Estimates, from a fitted model

For each compound: ML-estimated Young's modulus [GPa]; ML-estimated bulk modulus K [GPa]
Sc0.32Yb1.68Si2O7: 190 150
Yb2Cr2Ge2P2O15: 160 120
Ti0.5184Os0.0216Ta0.22V0.24C: 480 270
Co0.03Mn0.97Ru0.98: 270 200
Hf0.71V0.29B2: 547 250
Nb2N0.1As0.9C: 320 220
SrMn4O8: 120 100
Ca2Mg3Ni9P7: 180 130
CoRu8: 450 300
Ce7Zn3: 41 28
Mn3.5Sb0.5: 140 90
Hf0.06Nb0.94B2: 534 290
Pr5Ni5.9Co0.1In11: 90 79
Ta6.49Ti1.51O0.02: 160 170
MoPtV: 270 260
O2Os3: 270 320